Estimated by a model fitted to DFT

| Formula | Functional | Remark | Ideal work of separation [J/m²] |
|---|---|---|---|
| Nb3Al2C(110) [P4_132] covered by YZn(110) [Pm-3m] | surrogate r2SCAN+rVV10 | - | 3.2 |
| BaI2(101) [Pnma] covered by ZrSi(001) [Cmcm] | surrogate r2SCAN+rVV10 | this method failed a lab check: work of separation | 0.6 |
| CsPbBr3(010) [Pnma] covered by VN(100) [Fm-3m] | surrogate r2SCAN+rVV10 | this method failed a lab check: work of separation | 0.6 |
| Nb3Se4(10-10) [P6_3/m] covered by LaH2(110) [Fm-3m] | surrogate r2SCAN+rVV10 | - | 1.3 |
| I4/mmm SrGa4(112) on Im-3m Li(110) | surrogate r2SCAN+rVV10 | - | 1.4 |
| CdTe(110) [F-43m] covered by Cu(100) [Fm-3m] | surrogate r2SCAN+rVV10 | this method failed a lab check: work of separation | 1.2 |
| Fd-3m PrPt2(100) on Pnma Sb2Se3(100) | surrogate r2SCAN+rVV10 | this method failed a lab check: work of separation | 1.9 |
| Ba3SiO5(112) [I4/mcm] covered by LaZn(110) [Pm-3m] | surrogate r2SCAN+rVV10 | this method failed a lab check: work of separation | 0.8 |
| I4/m Zr5Te4(100) on Pm-3m HoTl(110) | surrogate r2SCAN+rVV10 | - | 1.2 |
| P4/mmm MnIr(110) on P63/mmc Ta3AlC2(0001) | surrogate r2SCAN+rVV10 | - | 5.3 |
| HoTl(111) [Pm-3m] covered by Ta2AlC(0001) [P6_3/mmc] | surrogate r2SCAN+rVV10 | - | 3.2 |
| Ga(010) bonded to Ta-terminated Ta2N(0001) (ε-Fe2N type) | surrogate r2SCAN+rVV10 | this method has passed no lab check, and failed one on pairs that react | 3.7 |
| FeS2(100) [Pa-3] covered by BaO(100) [Fm-3m] | surrogate r2SCAN+rVV10 | - | 0.6 |
| Pm-3m NdZn(111) on P63/mmc BaAgP(11-20) | surrogate r2SCAN+rVV10 | this method failed a lab check: work of separation | 1.6 |
| Ag3AsS4(010) [Pmn2_1] covered by NbN(10-10) [P-6m2] | surrogate r2SCAN+rVV10 | this method failed a lab check: work of separation | 0.6 |
| NbN(10-10) [P-6m2] covered by Zr3AlN(001) [Cmcm] | surrogate r2SCAN+rVV10 | - | 3.3 |
| I4/mmm VNi3(101) on Pm-3m FeRh(100) | surrogate r2SCAN+rVV10 | - | 4.9 |
| Ba2HfS4(001) [I4/mmm] covered by HfGeO4(001) [I4_1/a] | surrogate r2SCAN+rVV10 | - | 0.8 |
| Hf3Al3C5(0001) [P6_3/mmc] covered by ScPt3(111) [Pm-3m] | surrogate r2SCAN+rVV10 | - | 4.3 |
| ZrRu(110) [Pm-3m] covered by Ta2GaC(0001) [P6_3/mmc] | surrogate r2SCAN+rVV10 | - | 5.1 |
| V2AlC(10-10) [P6_3/mmc] covered by SiTe2(0001) [P-3m1] | surrogate r2SCAN+rVV10 | - | 1.3 |
| V(110) bonded to SiO2(001) (α-cristobalite structure) | surrogate r2SCAN+rVV10 | this method failed a lab check: a work of adhesion's change between two substrates | 3.2 |
| HfH2(112) [I4/mmm] covered by NdZn(100) [Pm-3m] | surrogate r2SCAN+rVV10 | - | 2.3 |
| Fm-3m ScAs(100) on P-4m2 AlGaAs2(100) [zincblende (110)] | surrogate r2SCAN+rVV10 | this method failed a lab check: work of separation | 1.1 |